Estimates for ideal, clean interfaces

Within surrogate r2SCAN+rVV10, Pm-3m LaSn3(111) on Fm-3m ThO2(111) (remark: this method failed a lab check: work of separation) is found to have a work of separation W_sep of 0.88 J m-2.

Sb(0001)/Fe3C(010) was studied in surrogate r2SCAN+rVV10, where its work of separation W_sep equals 2.21 J m-2.

TiC(100)/ZrGe2(010) was studied in surrogate r2SCAN+rVV10, where its work of separation W_sep equals 2.3 J m-2.

Within surrogate r2SCAN+rVV10, a RuAl(110)/Nb2O5(100) stack (remark: this method failed a lab check: a work of adhesion's change between two substrates) is found to have a work of separation W_sep of 1.49 J m-2.

MoSi2(001)/TiAlN2(001) [rock salt (100)] was studied in surrogate r2SCAN+rVV10, where its work of separation W_sep equals 2.33 J m-2.

Im-3m Ir3Ge7(100) on I4/mmm NbPd3(001) was studied in surrogate r2SCAN+rVV10, where its work of separation W_sep equals 3.47 J m-2.

Ti3AlN(111)/PdSi(011) was studied in surrogate r2SCAN+rVV10, where its work of separation W_sep equals 3.3 J m-2.

Within surrogate r2SCAN+rVV10, Ta2B(211)/InS(010) (remark: this method failed a lab check: work of separation) is found to have a work of separation W_sep of 2.93 J m-2.

an Ir(001)/rock salt-structured TaN(110) stack was studied in surrogate r2SCAN+rVV10 (remark: this method has passed no lab check, and failed one on pairs that react), where its work of separation W_sep equals 4.78 J m-2.

HoRh(110)/Fe(100) was studied in surrogate r2SCAN+rVV10, where its work of separation W_sep equals 3.35 J m-2.

Within surrogate r2SCAN+rVV10, Ni3Sn4(100)/LiCl(100) (remark: this method failed a lab check: work of separation) is found to have a work of separation W_sep of 0.61 J m-2.

Within surrogate r2SCAN+rVV10, HfB2(10-11)/RuAl(100) is found to have a work of separation W_sep of 5.87 J m-2.